{"formula": "trigonal MgCl2(0001) deposited on orthorhombic ScAlO3(100)", "xc": "ML-r²SCAN+rVV10 with HSE06 band edges", "VBO (MgCl2 relative to ScAlO3) [eV]": -1.21}
{"formula": "rhombohedral KPrS2(10-11) deposited on orthorhombic TlI(010)", "xc": "ML-r²SCAN+rVV10 with HSE06 band edges", "remark": "4f levels left out", "VBO (KPrS2 relative to TlI) [eV]": -0.56}
{"formula": "tetragonal ZnF2(100) deposited on monoclinic Cu2SnS3(010)", "xc": "ML-r²SCAN+rVV10 with HSE06 band edges", "VBO (ZnF2 relative to Cu2SnS3) [eV]": -4.26}
{"formula": "trigonal MgBr2(0001) deposited on tetragonal HfO2(001)", "xc": "ML-r²SCAN+rVV10 with HSE06 band edges", "VBO (MgBr2 relative to HfO2) [eV]": 0.98}